Surrogate-model predictions

Pm-3m TmAu(110) on R32 Ni3S2(01-12) | estimated r²SCAN+rVV10 | work of separation: 2.9 J/m²
C2/m Sr2Ru3O10(10-1) on Pnma FeB(001) | estimated r²SCAN+rVV10 | work of separation: 3.5 J/m²
Pnnm Pd2B(010) on P42/mnm MoO2(001) | estimated r²SCAN+rVV10 | work of separation: 1.7 J/m²
Nb3Pt (100)/Na (100) stack | estimated r²SCAN+rVV10 | work of separation: 1.5 J/m²
Ni3Si (110)/Ba2BiSbO6 (11-20) stack | estimated r²SCAN+rVV10 (remark: this method failed a lab check: work of separation) | work of separation: 2.1 J/m²
Al (111)/Cu3Al (100) stack | estimated r²SCAN+rVV10 | work of separation: 2.6 J/m²
AlN (10-10)/K2PtCl4 (111) stack | estimated r²SCAN+rVV10 | work of separation: 0.6 J/m²
Ca2PI (10-14)/Mg2Si (110) stack | estimated r²SCAN+rVV10 | work of separation: 0.9 J/m²
Fm-3m Pb(111) on R-3m TlBiTe2(0001) | estimated r²SCAN+rVV10 (remark: this method failed a lab check: work of separation) | work of separation: 0.4 J/m²
KAgO (101)/MgNb2O6 (100) stack | estimated r²SCAN+rVV10 | work of separation: 1.3 J/m²
Fm-3m Rh(100) on P-421c Pd4Se(110) | estimated r²SCAN+rVV10 | work of separation: 3.8 J/m²
P-31m CdAs2O6(10-10) on F-43m InSb(110) | estimated r²SCAN+rVV10 | work of separation: 0.8 J/m²
Re (0001)/cubic CdS (110) stack | estimated r²SCAN+rVV10 (remark: this method failed a lab check: work of separation) | work of separation: 2 J/m²
YTaO4 (−111)/Ag (001) interface | estimated r²SCAN+rVV10 (remark: this method failed a lab check: a work of adhesion's change between two substrates) | work of separation: 0.7 J/m²
Fm-3m InTe(100) on P42/mnm TiO2(101) | estimated r²SCAN+rVV10 (remark: this method failed a lab check: work of separation) | work of separation: 0.7 J/m²
Nb2C (100)/CsAgO (110) stack | estimated r²SCAN+rVV10 (remark: this method failed a lab check: work of separation) | work of separation: 2.3 J/m²
La2Zr2O7 (110)/cubic GaN (110) stack | estimated r²SCAN+rVV10 | work of separation: 1 J/m²
TiB (001)/ZrSi2 (021) stack | estimated r²SCAN+rVV10 | work of separation: 3.3 J/m²
CdP2 (010)/HfO2 (010) [Pbca] stack | estimated r²SCAN+rVV10 | work of separation: 0.7 J/m²
I4/mcm Ta2B(101) on P-3m1 Sb2Te(0001) | estimated r²SCAN+rVV10 | work of separation: 2.4 J/m²
Pd (111)/K2PtS2 (001) stack | estimated r²SCAN+rVV10 (remark: this method failed a lab check: work of separation) | work of separation: 0.6 J/m²
NbB (010)/rhombohedral CuAlO2 (01-12) stack | estimated r²SCAN+rVV10 (remark: this method failed a lab check: work of separation) | work of separation: 1.9 J/m²
LiGaO2 (100)/CuAu (101) interface | estimated r²SCAN+rVV10 (remark: this method failed a lab check: a work of adhesion's change between two substrates) | work of separation: 1.4 J/m²
Pt2Ge3 (100)/Bi2O2Te (101) stack | estimated r²SCAN+rVV10 (remark: this method failed a lab check: work of separation) | work of separation: 1.2 J/m²
FeNi3 (100)/RbH (110) stack | estimated r²SCAN+rVV10 (remark: this method failed a lab check: work of separation) | work of separation: 1.1 J/m²
MgCu2 (110)/NbIr3 (110) stack | estimated r²SCAN+rVV10 | work of separation: 4.7 J/m²
Ta2Se3 (10-1)/Gd2BiO2 (101) stack | estimated r²SCAN+rVV10 | work of separation: 0.7 J/m²
KI (100)/t-ZrO2 (001) stack | estimated r²SCAN+rVV10 | work of separation: 0.4 J/m²
VP (10-10)/SrO2 (001) stack | estimated r²SCAN+rVV10 (remark: this method failed a lab check: work of separation) | work of separation: 0.7 J/m²
NaTmS2 (0001)/SrIn2O4 (100) stack | estimated r²SCAN+rVV10 | work of separation: 1 J/m²
Ti3AlC (100)/TiGe2 (001) stack | estimated r²SCAN+rVV10 | work of separation: 3.4 J/m²
WB (001)/Mg (10-11) stack | estimated r²SCAN+rVV10 | work of separation: 2.5 J/m²